Machine-learning estimates, not calculations

4H-silicon carbide (#186), vacancy-mediated Sn diffusion on the Si sublattice, q = +1 / ML-estimated hybrid DFT (HSE06) / migration barrier 6.98 eV
polar orthorhombic hafnium oxide (#29), Cr$_\text{i}$ diffusion, q = +1 / ML-predicted DFT (r2SCAN) / migration barrier 2.63 eV